Estimates, from a fitted model

The standard ML-estimated bulk modulus B of Lu5Si4 is 96 gigapascals.

The standard ML-estimated bulk modulus B of GaSmO3 is 175 gigapascals.

The standard ML-estimated bulk modulus B of SmSiPt is 113 gigapascals.

The standard ML-estimated bulk modulus B of KTe3 is 19.6 gigapascals.

The standard ML-estimated bulk modulus B of ordered Na0.5K1.5RhO3 (C2/m, #12) is 49.6 gigapascals.

The standard ML-estimated bulk modulus B of V9S11 is 94 gigapascals.

The standard ML-estimated bulk modulus B of Pt5MnB is 247 gigapascals.

The standard ML-estimated bulk modulus B of YClS is 23.5 gigapascals.